1. rhombohedral RbTmO2(0001) contacted by tetragonal Pt2Si(101): ML-r²SCAN+rVV10 with HSE06 band edges (remark: this method failed a lab check; 4f levels left out) electron barrier 4.44 eV
2. orthorhombic BaI2(001) contacted by cubic Au(111), fit 3: ML-r²SCAN+rVV10 with HSE06 band edges (remark: this method failed a lab check) electron barrier 2.22 eV
3. trigonal CaZn2As2(0001) contacted by cubic Pd3Sn(100): ML-r²SCAN+rVV10 with HSE06 band edges (remark: this method failed a lab check) electron barrier 0.84 eV
4. rhombohedral BaSiF6(11-20) contacted by orthorhombic Ni2Ge(100): ML-r²SCAN+rVV10 with HSE06 band edges (remark: this method failed a lab check) electron barrier 4.07 eV
5. tetragonal Cu2ZnSiTe4(001) contacted by trigonal Ti3O(10-11): ML-r²SCAN+rVV10 with HSE06 band edges (remark: this method failed a lab check) electron barrier 0.58 eV
6. rhombohedral RbSmO2(0001) contacted by cubic YMg(100): ML-r²SCAN+rVV10 with HSE06 band edges (remark: this method failed a lab check; 4f levels left out) electron barrier 4.25 eV
7. rhombohedral ZrCl2(0001) contacted by tetragonal RuO2(100): ML-r²SCAN+rVV10 with HSE06 band edges (remark: this method failed a lab check) electron barrier 1.39 eV
8. orthorhombic Bi2O2S(021) contacted by hexagonal Hf(0001): ML-r²SCAN+rVV10 with HSE06 band edges (remark: this method failed a lab check) electron barrier -0.50 eV
9. tetragonal Cu2ZnSiTe4(001) contacted by cubic Ba3SnO(100): ML-r²SCAN+rVV10 with HSE06 band edges (remark: this method failed a lab check) electron barrier 0.41 eV
10. I4/mmm NbPd3(112) on I-42d AgGaS2(103): ML-r²SCAN+rVV10 with HSE06 band edges (remark: this method failed a lab check) electron barrier 0.90 eV
11. orthorhombic Cu2CdSiS4(010) contacted by cubic HfN(100): ML-r²SCAN+rVV10 with HSE06 band edges (remark: this method failed a lab check) electron barrier 0.61 eV
12. rhombohedral MgCl2(0001) contacted by orthorhombic Ta5B6(010): ML-r²SCAN+rVV10 with HSE06 band edges (remark: this method failed a lab check) electron barrier 2.28 eV
13. Pm-3m ZrRu(110) on Amm2 BaTiO3(100): ML-r²SCAN+rVV10 with HSE06 band edges (remark: this method failed a lab check) electron barrier 0.25 eV
14. tetragonal WO3(001) contacted by cubic NiAl(110): ML-r²SCAN+rVV10 with HSE06 band edges (remark: this method failed a lab check) electron barrier -0.80 eV
15. monoclinic PrCuS2(001) contacted by cubic Al(100): ML-r²SCAN+rVV10 with HSE06 band edges (remark: this method failed a lab check; 4f levels left out) electron barrier 0.67 eV
16. rhombohedral Ga2O3(10-11) contacted by orthorhombic Ru2Si(001): ML-r²SCAN+rVV10 with HSE06 band edges (remark: this method failed a lab check) electron barrier 0.74 eV
17. Pm-3m TiIr3(100) on P4/nmm BaHfN2(001): ML-r²SCAN+rVV10 with HSE06 band edges (remark: this method failed a lab check) electron barrier 0.32 eV
18. rhombohedral TeO3(01-12) contacted by tetragonal NbRu(101): ML-r²SCAN+rVV10 with HSE06 band edges (remark: this method failed a lab check) electron barrier -0.20 eV
19. cubic PbS(100) contacted by monoclinic TaAs2(20-1): ML-r²SCAN+rVV10 with HSE06 band edges (remark: this method failed a lab check) electron barrier 0.26 eV
20. orthorhombic CaCl2(100) contacted by cubic PrCd(110): ML-r²SCAN+rVV10 with HSE06 band edges (remark: this method failed a lab check; 4f levels left out) electron barrier 1.90 eV
21. R-3m Sb(0001) on I4/mmm Ba2ZrO4(001): ML-r²SCAN+rVV10 with HSE06 band edges (remark: this method failed a lab check) electron barrier 3.16 eV
22. rhombohedral NaTlO2(10-14) contacted by cubic Au(111): ML-r²SCAN+rVV10 with HSE06 band edges (remark: this method failed a lab check) electron barrier -0.03 eV
23. tetragonal Na4OI2(001) contacted by orthorhombic PtGe2(010): ML-r²SCAN+rVV10 with HSE06 band edges (remark: this method failed a lab check) electron barrier 2.06 eV
24. Pmmn Cu3Al(100) on Pnma Sb2S3(100): ML-r²SCAN+rVV10 with HSE06 band edges (remark: this method failed a lab check) electron barrier 0.61 eV